Learned estimates of DFT results for possibly hypothetical materials:

When SrNd2O4 (Pnma) is calculated with ML-r2SCAN, the stiffness coefficient c13 is 63 GPa.

We ran ML-r2SCAN on BaCrO3 (Cmcm) and found that its stiffness coefficient c13 is 53 GPa.

When MgLa3Pd8 (R3m) is calculated with ML-r2SCAN, the stiffness coefficient c13 is 82 GPa.

When Ca2GaSbO6 (P21/c) is calculated with ML-r²SCAN+U, the stiffness coefficient c13 is 116 GPa.

When Ra3Ta2Te2O14 (P21) is calculated with ML-r2SCAN, the stiffness coefficient c13 is 47 GPa.

We ran ML-r2SCAN on TiPdAg2 (P2/m) and found that its stiffness coefficient c13 is 86 GPa.

When La2InGe3 (P6/mmm) is calculated with ML-r2SCAN, the stiffness coefficient c13 is 47 GPa.

When ordered Rb0.5Na0.5TeAsO6 (P-1) is calculated with ML-r2SCAN, the stiffness coefficient c13 is 24 GPa.

We ran ML-r2SCAN on Y9Zr8Ga4Ni4Pt8 (P-3m1) and found that its stiffness coefficient c13 is 80 GPa.

We ran ML-r2SCAN on Sr2AgAu3Al4 (P-4m2) and found that its stiffness coefficient c13 is 67 GPa.

When La2CaRu (P6_3/mmc) is calculated with ML-r²SCAN+rVV10, the stiffness coefficient c13 is 15 GPa.

We ran ML-r²SCAN+rVV10 on Sr2CaPd (Cmcm) and found that its stiffness coefficient c13 is 16 GPa.

We ran ML-r2SCAN on Sr3Sc5Al9Zn2Ni (Immm) and found that its stiffness coefficient c13 is 35 GPa.

We ran ML-r²SCAN+rVV10 on Lu2Bi3 (P4/nmm) and found that its stiffness coefficient c13 is 39 GPa.

We ran ML-r2SCAN on Ca2Ir3Au (P6_3/mmc) and found that its stiffness coefficient c13 is 97 GPa.

When YMgNi2Ga2 (P-3m1) is calculated with ML-r2SCAN, the stiffness coefficient c13 is 60 GPa.